Machine-learning estimates, not calculations

With surrogate r2SCAN, we obtain for the +3 state of the interstitial As atom in Al2O3 [R-3c] (corundum) an energy barrier for diffusion (excluding formation) of 3.17 eV.
Calculations on the Na_i-O_i pair in 4H-SiC with ML-predicted HSE06 (remark: shallow levels aren't counted) yield a (+1/-1) level measured from the valence band maximum of 2.14 eV.
With ML-estimated HSE06, we obtain for the F_O substitutional defect next to an interstitial Fe atom in baddeleyite-type HfO2 (remark: shallow levels aren't counted) a +4/+3 level, VBM-referenced of 1.59 eV.